* La5YMg6 (P-31m): ML-r2SCAN predicted bandgap energy 0.00 eV
* largely disordered Rh3Zn in contact with amorphous ZrO2: ML-r2SCAN (remark: a learned potential made the glass) rigid work of separation 1.58 J m⁻²
* Ni14IrCu (Amm2): ML-r2SCAN Drude plasma energy ħΩ_p 4.54 eV
* Ag3Lu2GaSe6 (C2): ML-r2SCAN and r2SCAN+rVV10 low-frequency dielectric constant 15.0
* Hf2S(10-12)/PdS2(001) junction: ML-r2SCAN+rVV10 (remark: this method failed a lab check) work of separation (WoS) 3.46 J m⁻²
* CsIn(TeO3)BrCl (P21/c): ML-r2SCAN isotopically pure average lattice thermal conductivity at room temperature (r2SCAN, BTE) 0.52 W m⁻¹ K⁻¹
* La3Zn2Ga (P4/mmm), La migration by the vacancy mechanism, path: the easiest: ML-r2SCAN on a learned potential's paths Em 0.65 eV
* amorphous Hf-doped Al2O3 (17 cation % Hf): ML-r2SCAN (remark: a learned potential made the glass) εs 10.3
* Al0.375Ga0.625P/AlAs0.0625P0.9375 on InAs(001): ML-HSE06 + spin-orbit coupling (remark: this method failed a lab check) barrier height for electrons going from the first layer to the second layer 0.00 eV
* CrMnF6 (R-3), (11-20) surface, from the bulk band edges: ML-HSE06 ionization potential 9.60 eV
* Y2SiTe5 (C2/c): ML-DD-r2SCANH with spin-orbit coupling predicted bandgap energy 1.51 eV
* amorphous La-Si-Y-O (cation ratio La:Si:Y = 61:33:6): ML-r2SCAN (remark: a learned potential made the glass) predicted bandgap energy with band tails included 4.35 eV
* TiV2B2 (P4/mbm), (102) surface: ML-r2SCAN surface energy per unit area 3.28 J m⁻²
* Ti7Fe7In2 (I-4m2): ML-r2SCAN bulk modulus B 116 GPa
* Y2FePt (Cmcm): ML-r2SCAN predicted bandgap energy 0.00 eV
* amorphous silicon-selenium-sulfur (62 at.% Si, 19 at.% Se and 19 at.% S): ML-HSE06 (remark: a learned potential made the glass) predicted bandgap without tail states 2.26 eV
* Na2Hf3O7 (P21/m): ML-HSE06, on the structure from r2SCANh high-frequency dielectric constant (HSE06) 3.35
* Na2NiSi (F-43m): ML-r2SCAN bulk modulus B 47.3 GPa
* ZnAlON (Pca21): ML-HSE06 ε_inf 3.93
* InPO4(011)/MgF2(110) junction: ML-r2SCAN+rVV10 (remark: this method failed a lab check) work of separation (WoS) 0.88 J m⁻²
* Ca2La4SnPbO12 (R-3): ML-r2SCAN average electron effective mass 1.08 m₀
* cubic HfV2O7 (Pa-3), substitutional Cl impurity at the O site (Cl_O): ML-HSE06 (remark: further charges may be stable) (0/−) thermodynamic transition level above the valence band edge 4.16 eV
* interface of In0.1875Al0.8125As0.75P0.25 with AlAs1−xPx (x = 0.875) on a (001) GaAs substrate: ML-HSE06 + spin-orbit coupling (remark: this method failed a lab check) barrier height for holes going from the first layer to the second layer 0.33 eV
* Rb2BeSiO4 (F-43m): ML-r2SCAN bulk modulus B 105 GPa